Estimated by a model fitted to DFT

compound	space group	system	theory	result
ZnS	F-43m	interstitial Ru diffusion, zinc-blende, charge +2	ML-estimated HSE06	migration barrier 1.33 eV
ZnTe	F-43m	vacancy-assisted C on Te sites (with V_Te) [-2], zinc-blende	ML-estimated r2SCAN	migration barrier 2.15 eV
tetragonal ZrO2	-	interstitial Ni atom in charge state +2	ML-predicted r2SCAN	migration barrier 2.28 eV
θ-Al2O3	-	Sr(Al) diffusing via V(Al) with charge -4	ML-predicted r2SCAN	hopping barrier for long-range diffusion 3.04 eV
fcc Ni	-	C_Ni–V_Ni complex	ML-r2SCAN	long-range migration barrier 1.23 eV
orthorhombic Si2N2O	-	+1 state of interstitial Ti	estimated r2SCAN	migration enthalpy 0.81 eV